Q: What does ML-r²SCAN+rVV10 with HSE06 band edges give for R-3c Ga2O3(0001) on F-43m TiCoBi(110), fit 2?
A: The valence offset (film less substrate) is -3.55 eV.

Task: estimate the ML-r²SCAN+rVV10 with HSE06 band edges result for SnO2(110) grown on Te(10-10).
Answer: valence offset (film less substrate) -3.25 eV

Task: estimate the ML-r²SCAN+rVV10 with HSE06 band edges result for Ar(111) grown on RbTmO2(10-14) (remark: 4f levels left out).
Answer: valence offset (film less substrate) -6.14 eV

Task: estimate the ML-r²SCAN+rVV10 with HSE06 band edges result for K2O(110) grown on SnSe(111) [Cmcm], fit 2.
Answer: valence offset (film less substrate) -1.36 eV

Task: estimate the ML-r²SCAN+rVV10 with HSE06 band edges result for ZnV2O6(10-1) grown on MgB4(100).
Answer: valence offset (film less substrate) -3.72 eV

Task: estimate the ML-r²SCAN+rVV10 with HSE06 band edges result for CrSBr(001) grown on hexagonal CdSe(10-10).
Answer: valence offset (film less substrate) -0.77 eV

Task: estimate the ML-r²SCAN+rVV10 with HSE06 band edges result for AgCuS(100) grown on CuInSe2(110).
Answer: valence offset (film less substrate) 0.23 eV

Task: estimate the ML-r²SCAN+rVV10 with HSE06 band edges result for F-43m InSb(111)A on P42/nmc HfO2(001).
Answer: valence offset (film less substrate) 4.71 eV

Task: estimate the ML-r²SCAN+rVV10 with HSE06 band edges result for RbAu(110) grown on tetragonal NiS(110).
Answer: valence offset (film less substrate) 0.78 eV

Q: What does ML-r²SCAN+rVV10 with HSE06 band edges give for InP(110) grown on Ba2TiO4(10-1)?
A: The valence offset (film less substrate) is 2.52 eV.

Task: estimate the ML-r²SCAN+rVV10 with HSE06 band edges result for P-3m1 MgBe2N2(0001) on F-43m AlSb(111)B, fit 2.
Answer: valence offset (film less substrate) -1.75 eV

Task: estimate the ML-r²SCAN+rVV10 with HSE06 band edges result for GeSe(001) grown on LaVO4(001).
Answer: valence offset (film less substrate) 3.64 eV

Q: What does ML-r²SCAN+rVV10 with HSE06 band edges give for Fm-3m Xe(111) on Fm-3m BaSe(100)?
A: The valence offset (film less substrate) is -3.49 eV.

Q: What does ML-r²SCAN+rVV10 with HSE06 band edges give for hexagonal BN(0001) grown on Zr3GeO8(001)?
A: The valence offset (film less substrate) is 2.10 eV.

Task: estimate the ML-r²SCAN+rVV10 with HSE06 band edges result for MgI2(0001) grown on TiO2(100) [P4_2/mnm].
Answer: valence offset (film less substrate) 1.70 eV

Task: estimate the ML-r²SCAN+rVV10 with HSE06 band edges result for AlAsO4(0001) grown on rhombohedral Al2O3(0001), fit 3.
Answer: valence offset (film less substrate) -1.16 eV

Q: What does ML-r²SCAN+rVV10 with HSE06 band edges give for BaPdS2(110) grown on ScAl3N4(010) [wurtzite (11-20)]?
A: The valence offset (film less substrate) is 1.12 eV.

Q: What does ML-r²SCAN+rVV10 with HSE06 band edges give for WS2(0001) grown on Si(110)?
A: The valence offset (film less substrate) is 0.00 eV.

Task: estimate the ML-r²SCAN+rVV10 with HSE06 band edges result for SrIn2O4(100) grown on SrMg2As2(10-11).
Answer: valence offset (film less substrate) -2.82 eV

Q: What does ML-r²SCAN+rVV10 with HSE06 band edges give for Sn2S3(001) grown on YOF(0001)?
A: The valence offset (film less substrate) is 2.16 eV.

Task: estimate the ML-r²SCAN+rVV10 with HSE06 band edges result for BaSrTi2O6(100) [perovskite (110)] grown on SmSI(0001) (remark: 4f levels left out).
Answer: valence offset (film less substrate) -0.30 eV

Task: estimate the ML-r²SCAN+rVV10 with HSE06 band edges result for Sr3P4(110) grown on hexagonal MoTe2(0001).
Answer: valence offset (film less substrate) 0.44 eV

Q: What does ML-r²SCAN+rVV10 with HSE06 band edges give for F-43m CdTe(110) on Pmc21 ScAlN2(010) [wurtzite (10-10)]?
A: The valence offset (film less substrate) is 0.65 eV.

Q: What does ML-r²SCAN+rVV10 with HSE06 band edges give for Li2Se(111) grown on CaCrO4(100)?
A: The valence offset (film less substrate) is 2.90 eV.

Q: What does ML-r²SCAN+rVV10 with HSE06 band edges give for I41/a BaWO4(101) on Fm-3m CeO2(110)?
A: The valence offset (film less substrate) is -0.93 eV.

Q: What does ML-r²SCAN+rVV10 with HSE06 band edges give for XeF4(10-2) grown on Sr3GeO(100)?
A: The valence offset (film less substrate) is -2.86 eV.

Q: What does ML-r²SCAN+rVV10 with HSE06 band edges give for Ar(100) grown on LiBr(100)?
A: The valence offset (film less substrate) is -4.00 eV.

Task: estimate the ML-r²SCAN+rVV10 with HSE06 band edges result for BiOCl(001) grown on LaNbO4(110).
Answer: valence offset (film less substrate) -2.23 eV

Task: estimate the ML-r²SCAN+rVV10 with HSE06 band edges result for GaSb(110) grown on Ba3Nb2O8(01-12).
Answer: valence offset (film less substrate) 3.86 eV

Q: What does ML-r²SCAN+rVV10 with HSE06 band edges give for BaSrTi2O6(110) [perovskite (100)] grown on IrP3(100)?
A: The valence offset (film less substrate) is -3.00 eV.

Q: What does ML-r²SCAN+rVV10 with HSE06 band edges give for LaOBr(001) grown on CuPN2(101)?
A: The valence offset (film less substrate) is -1.78 eV.

Q: What does ML-r²SCAN+rVV10 with HSE06 band edges give for NaI(100) grown on Cu2CdGeS4(010)?
A: The valence offset (film less substrate) is -0.68 eV.